{"compound": "CrNi3Ge6", "space_group": "#166", "method": "ML-DFT-r2SCAN", "percentage of solar radiation absorbed by an opaque slab [%]": 41}
{"compound": "AgCdRb2I7", "space_group": "#2", "method": "ML-r2SCAN+rVV10 shifted to the HSE06 gap", "Δn(λ → ∞)": 1.3}